Calculated results with some random noise added

HfO2 (Pca21), substitutional Sc on the Hf sublattice / approximate HSE06 / ε(0/-1) referenced to the valence band edge: 0.81 eV
HfZrO4 (Pc), scandium at a hafnium site paired with strontium in place of one hafnium atom, an ordered alloy / approximate HSE06 / pair binding energy at total charge -1: 0.67 eV
wurtzite AlN (P63mc), C_N-Ga_Al complex / approximate HSE06 (remark: C_N–Ga_Al(+5) may not be converged) / ε(+5/+1) − E_V: 0.66 eV
α-Al2O3, N_O-V_O complex / approximate HSE06 / binding energy of the +3 complex: 0.01 eV
C, Ag_i^0, diamond-cubic, unpaired electrons: 3 / approximate r2SCAN (remark: If the spin changes on the way, to 1 unpaired electrons, the barrier in r2SCAN could be as low as 4.51 eV; If the spin changes on the way, to 1 unpaired electrons, the barrier in HSE06 could be as low as 4.36 eV) / diffusion barrier (in all three dimensions): 6.78 eV
GaN (P63mc), diffusing Br interstitials carrying total charge -1, wurtzite / approximate r2SCAN / hopping barrier for long-range diffusion (in all three dimensions): 1.1 eV
hexagonal BN, nearest-neighbour configuration of one Mg atom in place of a host B atom and the Be-on-B substitution / approximate HSE06 (remark: Be_B–Mg_B(-2) has rearranged away from the named sites) / binding energy (positive if they attract) (Be_B(-1) + Mg_B(-1) → Be_B–Mg_B(-2)): -0.3 eV
ZrO2, Sb_i with charge -1, monoclinic / approximate r2SCAN / migration energy (within the (1 0 0) plane): 1.9 eV